Machine-learning estimates, not calculations

Formula; Theory; Work of separation (WoS) [J/m²]
ScPd3(111) grown on TiRe(111); ML-estimated r2SCAN+rVV10; 3.77